Learned estimates of DFT results for known or invented materials (not simulated directly)

We ran ML-r2SCAN+rVV10 on LaTaSe4 [P-1] and found that its valence-band hole effective mass is 0.95 mₑ.
We ran ML-r2SCAN with hybrid band edges on 4H-SiC with a La0.7Sn0.3O1.41N0.16 overlayer (remark: a learned potential made the glass; this method failed a lab check) and found that its conduction band offset Ec(La0.7Sn0.3O1.41N0.16) − Ec(4H-SiC) is -0.43 eV.